Machine-learning estimates, not calculations

With surrogate r2SCAN+rVV10, we obtain for tetragonal Ti3Ge(110) on a cubic CoSi(110) substrate a W_sep of 3.12 J/m². With surrogate r2SCAN+rVV10, we obtain for Cmcm ZrGe2(010) on Pm-3m Ti3InN(100) a W_sep of 3.32 J/m². With surrogate r2SCAN+rVV10, we obtain for rhombohedral MoB2(01-12) on an orthorhombic PtGe(001) substrate a W_sep of 2.64 J/m². Calculations on Tl(0001)/Ta2B(101) with surrogate r2SCAN+rVV10 (remark: this method has passed no lab check, and failed one on pairs that react) yield a W_sep of 2.11 J/m². Calculations on β-W(100) on a tetragonal Ir3Si(001) substrate with surrogate r2SCAN+rVV10 yield a W_sep of 6.83 J/m². Calculations on cubic ZrIr3(100) on a tetragonal Si3Ge(210) [diamond structure (310)] substrate with surrogate r2SCAN+rVV10 (remark: this method failed a lab check: work of separation) yield a W_sep of 4.96 J/m². Calculations on cubic ZnS(110) on a rhombohedral BaTiF6(11-20) substrate with surrogate r2SCAN+rVV10 yield a W_sep of 0.22 J/m². Calculations on Pna21 CdP2(010) on Pnma SrCO3(101) with surrogate r2SCAN+rVV10 yield a W_sep of 0.58 J/m². With surrogate r2SCAN+rVV10, we obtain for hexagonal Mg(0001) on a tetragonal FePt(001) substrate a W_sep of 3.27 J/m². Calculations on orthorhombic HfTe5(010) on an orthorhombic ScGe2(010) substrate with surrogate r2SCAN+rVV10 yield a W_sep of 1.14 J/m². Calculations on P4/nmm LiOH(001) on Pnma Sb2S3(101) with surrogate r2SCAN+rVV10 yield a W_sep of 0.17 J/m². With surrogate r2SCAN+rVV10, we obtain for hexagonal V2AlC(0001) on a tetragonal Mo5Si3(100) substrate a W_sep of 5.06 J/m².